ML-r²SCAN+rVV10 with HSE06 band edges predicts that C on As's site in Ba2SrAs4 [Fdd2] (remark: further charges may be stable) has an acceptor ionization energy (-1/0) of 1.1 eV.
ML-r2SCAN meta-GGA predicts that hexagonal Y₂AgCuO₄ [P-6m2, no. 187] (300 K) has a k_L (no isotope scattering) of 14 W m⁻¹ K⁻¹.
ML-HSE06 hybrid DFT predicts that triclinic Li₁₁PtMo₆O₂₄ [P1, no. 1] has a predicted bandgap of 2.1 eV.
ML-r²SCAN+rVV10 gives amorphous Se63Zr25Ge12 oxide (remark: a learned potential made the glass) a material density of 4.3 g/cc.
ML-r2SCAN meta-GGA gives tetragonal PdAu₃H [P4/mmm, no. 123] a formation energy of 0.0 eV/atom.
ML-r²SCAN+U gives the (211) surface plane of double perovskite Ba₂CaMoO₆ an ionization potential (IP) of 5.0 eV.
ML-r²SCAN with HSE06 band edges predicts that ScNi2Ga on 6H-SiC(000-1) (remark: this method failed a lab check) has a Φ_Bn of 0.9 eV.
ML-r²SCAN+rVV10 with HSE06 band edges gives a cubic CuI (100)/Ba₂ZrO₄ (001) stack a valence band offset ΔE_v (positive if lower in Ba₂ZrO₄) of 1.7 eV.
ML-r²SCAN+rVV10 gives Rh (111)/B-terminated TaB₂ (0001) (aluminium diboride structure) (remark: this method failed a lab check) a work of interfacial separation per unit area of 4.5 J m-2.
ML-r²SCAN+rVV10 with HSE06 band edges gives the IrO₂ (110)/ML BiOCl contact (remark: this method failed a lab check) a Φ_Bn of 0.3 eV.
ML-r²SCAN, quasi-harmonic to first order predicts that monoclinic K₆MgBr₈ [Pc, no. 7] has a r2SCAN-calculated average linear thermal expansivity at T = 300 K of 34 10⁻⁶/K.
ML-r2SCAN meta-GGA gives U3NiIr5Zn [Cm] a formation energy of -0.6 eV/atom.
ML-r2SCAN meta-GGA gives triclinic CrCoP₂ [P1, no. 1] a formation energy of -0.5 eV/atom.
ML-r2SCAN meta-GGA gives the (001) surface plane of tetragonal MnRhPt₂ [P4/mmm, no. 123] a work function Φ of 4.8 eV.
ML-r2SCAN meta-GGA predicts that cubic NiCo₅Se₈ [F-43m, no. 216] has a bulk modulus B of 93 GPa.
ML-r²SCAN+rVV10 predicts that a film of NbSi₂ (0001) on HfH₂ (101) (remark: this method failed a lab check) has an interface separation energy of 3.0 J m-2.
ML-r2SCAN meta-GGA predicts that AlInGe [P4mm] has a predicted bandgap of 0.0 eV.
ML-r2SCAN meta-GGA gives triclinic Ba₃GaTiN₄ [P1, no. 1] an optical dielectric constant of 7.6.
ML-r2SCAN meta-GGA predicts that the (001) surface plane of orthorhombic Mn₂FeGa₄Sb [Pmmn, no. 59] has a DFT-r2SCAN adsorption energy of atomic sulfur of -1.1 eV.
ML-DFT (PBEsol) predicts that VWCRh [Pmm2] has a predicted bandgap of 0.0 eV.
ML-r²SCAN+rVV10 gives monoclinic Cs₂TeS₄ [C2/m, no. 12] a m_h* of 1.2 m_e.
ML-r²SCAN with hybrid band edges predicts that the a-Sm₀.₉Zr₀.₁O₁.₅₅–Ge interface (remark: a learned potential made the glass; this method failed a lab check; 4f levels left out) has a conduction band offset (CBO, Sm₀.₉Zr₀.₁O₁.₅₅ minus Ge) of 2.4 eV.
ML-HSE06 hybrid DFT predicts that the (010) surface of Ag(PF6)F [Pnma] (from the bulk band edges) has an ionization potential (IP) of 10.4 eV.
ML-HSE06 hybrid DFT predicts that CaLa2In2S7 [Pbam] has an optical dielectric constant of 6.7.